| Crystal | Symmetry | Method | Remark | top zone-centre optical mode [cm-1] |
|---|---|---|---|---|
| PbInF3 | C2/m | ML-r2SCAN+rVV10 | without LO-TO splitting | 376 |
| K4PbS4 | Pnma | ML-r2SCAN | without LO-TO splitting | 329 |
| Rb3ReO5 | I-4 | ML-r2SCAN | without LO-TO splitting | 901 |
| C16H10AgClN2O4 | Pc | ML-r2SCAN | without LO-TO splitting | 3236 |